Within an ML model of a dielectric-dependent hybrid + SOC, the interface of β-AlGa<sub>0.75</sub>In<sub>0.25</sub>O<sub>3</sub> with β-Al<sub>0.5</sub>In<sub>0.25</sub>Ga<sub>1.25</sub>O<sub>3</sub>, strained to β-Ga<sub>2</sub>O<sub>3</sub> (010) (remark: this method failed a lab check) is found to have a ΔE<sub>c</sub> (second layer relative to the first layer) of -0.4 eV.
Within an ML model of a dielectric-dependent hybrid + SOC, the interface of Bi<sub>0.5</sub>Y<sub>0.5</sub>LuO<sub>3</sub> with SrZrO<sub>3</sub>, strained to LaScO<sub>3</sub> (001) (remark: this method failed a lab check) is found to have a ΔE<sub>c</sub> (second layer relative to the first layer) of 0.3 eV.
the interface of SrSn<sub>0.5</sub>Zr<sub>0.5</sub>O<sub>3</sub> with Ba<sub>0.5</sub>Pb<sub>0.5</sub>Hf<sub>0.5</sub>Ti<sub>0.5</sub>O<sub>3</sub>, strained to K<sub>0.5</sub>Ag<sub>0.5</sub>TaO<sub>3</sub> (001) was studied in an ML model of a dielectric-dependent hybrid + SOC (remark: this method failed a lab check), where its ΔE<sub>c</sub> (second layer relative to the first layer) equals -2.0 eV.
Within an ML model of a dielectric-dependent hybrid + SOC, the interface of Sr<sub>0.5</sub>Pb<sub>0.5</sub>Sn<sub>0.75</sub>Ti<sub>0.25</sub>O<sub>3</sub> with CaSn<sub>0.5</sub>Zr<sub>0.5</sub>O<sub>3</sub>, strained to PbZrO<sub>3</sub> (001) (remark: this method failed a lab check) is found to have a ΔE<sub>c</sub> (second layer relative to the first layer) of 1.4 eV.
the interface of LaSc<sub>0.75</sub>Al<sub>0.25</sub>O<sub>3</sub> with KNb<sub>0.5</sub>Ta<sub>0.5</sub>O<sub>3</sub>, strained to K<sub>0.5</sub>Na<sub>0.5</sub>NbO<sub>3</sub> (001) was studied in an ML model of a dielectric-dependent hybrid + SOC (remark: this method failed a lab check), where its ΔE<sub>c</sub> (second layer relative to the first layer) equals -3.1 eV.
the interface of Sr<sub>0.5</sub>Ba<sub>0.5</sub>ZrO<sub>3</sub> with SrHfO<sub>3</sub>, strained to PrScO<sub>3</sub> (001) was studied in an ML model of a dielectric-dependent hybrid + SOC (remark: this method failed a lab check), where its ΔE<sub>c</sub> (second layer relative to the first layer) equals 0.8 eV.
β-Ga2O3/β-AlIn0.25Ga0.75O3 on β-Al1.5In0.5O3(−201) was studied in an ML model of a dielectric-dependent hybrid + SOC (remark: this method failed a lab check), where its ΔE<sub>c</sub> (second layer relative to the first layer) equals 0.7 eV.
the interface of SrSnO<sub>3</sub> with Sr<sub>0.5</sub>Ba<sub>0.5</sub>ZrO<sub>3</sub>, strained to YLuO<sub>3</sub> (001) was studied in an ML model of a dielectric-dependent hybrid + SOC (remark: this method failed a lab check), where its ΔE<sub>c</sub> (second layer relative to the first layer) equals 1.5 eV.